Estimates, from a fitted model

For each compound: ML-estimated shear modulus [GPa]; ML-estimated formation enthalpy per atom [eV/atom]; ML-estimated volume per atom [Å³]; ML-estimated melting point [K]
cubic Ni0.8Mg0.2O (Fm-3m): 98, -1.63, 9.16, 2300
YV2: 21.9, 0.04, 19.24, 1500
BiOs3: 83, 0.44, 16.58, 1800
C0.98Hf0.01Ta0.99: 220, -0.75, 11.00, 4100
Ba6Nb3Ge14: 31.3, -0.55, 24.8, 1400
Na3InO3: 27.0, -1.71, 14.89, 1300
Al0.95B2Mn2In0.05: 101, -0.41, 9.45, 1700
SrNiSb: 27.7, -0.73, 25.2, 1400
Zr6AlSiC4: 118, -0.96, 15.22, 2600
Zr5WC6: 179, -0.89, 12.44, 3400
Tb0.01Y0.99B5.7: 80, -0.46, 9.85, 2600
AgCdInS3: 15.9, -0.60, 24.5, 1200
HgSb: 17.5, 0.01, 28.2, 540
PrSeF: 47.4, -3.17, 19.78, 1900
Lu0.92Tm0.08AlB4: 143, -0.56, 9.92, 2300
Ni0.2Cu0.8F2: 32.7, -1.95, 11.41, 1100